Approximate values from a learned model for materials that may not exist (not simulated directly):

ML-r2SCAN run on TiYN₂ (P4/n, #85) (remark: without LO-TO splitting) finished: highest optical phonon frequency at Γ = 702 1/cm
ML-r2SCAN+rVV10 run on germanium disulphide (Pbam, #55) (remark: without LO-TO splitting) finished: highest optical phonon frequency at Γ = 445 1/cm
ML-r2SCAN run on Ca₂Ga₂SiO₈H₂ (I-42m, #121) (remark: without LO-TO splitting) finished: highest optical phonon frequency at Γ = 3622 1/cm
ML-r2SCAN+rVV10 run on TaAgBaSe₄ (P2₁/m, #11) (remark: without LO-TO splitting) finished: highest optical phonon frequency at Γ = 287 1/cm
ML-r2SCAN run on ZnY₈Ba₃O₁₆ (P-4m2, #115) (remark: without LO-TO splitting) finished: highest optical phonon frequency at Γ = 620 1/cm
ML-r2SCAN+rVV10 run on GaCd₂AgTe₄ (I-42m, #121) (remark: without LO-TO splitting) finished: highest optical phonon frequency at Γ = 195 1/cm
ML-r2SCAN+rVV10 run on TiAg₃NaTe₄ (P-43m, #215) (remark: without LO-TO splitting) finished: highest optical phonon frequency at Γ = 262 1/cm
ML-r2SCAN run on In₃LaO₆ (Pmc2₁, #26) (remark: without LO-TO splitting) finished: highest optical phonon frequency at Γ = 624 1/cm
ML-r2SCAN+rVV10 run on AgCsTe (Pn-3, #201) (remark: without LO-TO splitting) finished: highest optical phonon frequency at Γ = 143 1/cm
ML-r2SCAN+U run on Mo₅MnY₁₈O₃₆ (P1, #1) (remark: without LO-TO splitting) finished: highest optical phonon frequency at Γ = 669 1/cm
ML-r2SCANh run on Ga₄Al₁₄Sb₃As₁₅ (Cc, #9) (remark: without LO-TO splitting) finished: highest optical phonon frequency at Γ = 389 1/cm
ML-r2SCAN run on Ti₈Rb₅O₁₈ (P6/m, #175) (remark: without LO-TO splitting) finished: highest optical phonon frequency at Γ = 864 1/cm
ML-r2SCAN run on InLa₂SbO₇ (Imma, #74) (remark: without LO-TO splitting) finished: highest optical phonon frequency at Γ = 721 1/cm
ML-r2SCAN run on Al₂Ca₂GeO₇ (P2₁, #4) (remark: without LO-TO splitting) finished: highest optical phonon frequency at Γ = 913 1/cm
ML-r2SCAN+U run on ordered Al₁.₅Ga₁.₅O₅ (Imm2, #44) (remark: without LO-TO splitting) finished: highest optical phonon frequency at Γ = 1020 1/cm
ML-r2SCAN run on gallium(III) selenite (P6₃/m, #176) (remark: without LO-TO splitting) finished: highest optical phonon frequency at Γ = 895 1/cm
ML-r2SCAN run on YOF (Pnma) (remark: without LO-TO splitting) finished: highest optical phonon frequency at Γ = 572 1/cm
ML-r2SCAN+rVV10 run on Sr3BiO (Pm-3m) (remark: without LO-TO splitting) finished: highest optical phonon frequency at Γ = 266 1/cm
ML-HSE06 run on Sr2V2O7 (P-1) (remark: without LO-TO splitting) finished: highest optical phonon frequency at Γ = 967 1/cm
ML-r2SCAN+U run on BiFeK₂P₄H₄O₁₂ (P6₃mc, #186) (remark: without LO-TO splitting) finished: highest optical phonon frequency at Γ = 2780 1/cm
ML-HSEsol run on Sn₈CsRb₄TeBr₃Cl₁₆ (P1, #1) (remark: without LO-TO splitting) finished: highest optical phonon frequency at Γ = 276 1/cm
ML-r2SCAN run on GdLaB₂O₆ (R-3, #148) (remark: without LO-TO splitting) finished: highest optical phonon frequency at Γ = 1256 1/cm
ML-r2SCAN+rVV10 run on BaCr9Cd4Te3S15 (P-4m2) (remark: without LO-TO splitting) finished: highest optical phonon frequency at Γ = 374 1/cm
ML-r2SCAN+U run on MnMgGe₂O₆ (Im-3m, #229) (remark: without LO-TO splitting) finished: highest optical phonon frequency at Γ = 834 1/cm
ML-r2SCAN run on BiTeO₃F (P2₁/c, #14) (remark: without LO-TO splitting) finished: highest optical phonon frequency at Γ = 728 1/cm
ML-r2SCAN+U run on SiPO₅ (Immm, #71) (remark: without LO-TO splitting) finished: highest optical phonon frequency at Γ = 1244 1/cm
ML-r2SCAN+rVV10 run on CdY₂Se₄ (Fd-3m, #227) (remark: without LO-TO splitting) finished: highest optical phonon frequency at Γ = 236 1/cm
ML-r2SCANh run on Zn₂CdS₃ (Cc, #9) (remark: without LO-TO splitting) finished: highest optical phonon frequency at Γ = 329 1/cm
ML-r2SCAN+rVV10 run on NpSc₂Tl₂S₆ (C2/m, #12) (remark: without LO-TO splitting) finished: highest optical phonon frequency at Γ = 324 1/cm
ML-r2SCAN+rVV10 run on Ta3MoSe8 (P4/mmm) (remark: without LO-TO splitting) finished: highest optical phonon frequency at Γ = 295 1/cm
ML-r2SCAN run on SnZnCu₂Se₃S (Cm, #8) (remark: without LO-TO splitting) finished: highest optical phonon frequency at Γ = 303 1/cm
ML-r2SCAN+rVV10 run on ordered K₁.₇₅Li₀.₂₅Se₅ (Pmc2₁, #26) (remark: without LO-TO splitting) finished: highest optical phonon frequency at Γ = 297 1/cm